# Learned estimates of DFT results for materials that may not exist (not first-principles results)

At the ML-r2SCAN+rVV10 level, monolayer ZrSe2 on Rh(111) shows a work of adhesion W_adh for rigid separation of 1.57 J m⁻². At the ML-hybrid DFT (HSE06) level, Sr₂Ca₂AlBr₂N₃ (P1) shows a predicted energy band gap of 3.25 eV. At the ML-DFT (r2SCAN) level, the (111) facet of AgPrTiO₄ (P4/nmm) (from the bulk band edges) (remark: 4f levels left out) shows an ionization energy of 5.45 eV. At the ML-DFT (r2SCAN) level, the (203̄) facet of Sr₂PuHfO₆ (C2/m) shows a specific surface energy of 1.17 J m⁻².